Approximate values from a learned model.

Calculations on Cs2Cd3At2I10 [C2] (T = 300 K) with ML-r2SCAN+rVV10 yield a phonon thermal conductivity of the isotopically pure crystal of 0.240 W/m·K.
With ML-r2SCAN+rVV10, we obtain for NaInTeS [Cc] (T = 300 K) a phonon thermal conductivity of the isotopically pure crystal of 1.15 W/m·K.
Calculations on ZrPtSn [F-43m] with ML-r2SCAN+rVV10 yield a direction-averaged phonon thermal conductivity of the isotopically pure crystal at 300 K from the Boltzmann transport equation with r2SCAN of 17.7 W/m·K.
With ML-r2SCAN+rVV10, we obtain for MgSr2As2 [P-3m1] (T = 300 K) a phonon thermal conductivity of the isotopically pure crystal of 2.18 W/m·K.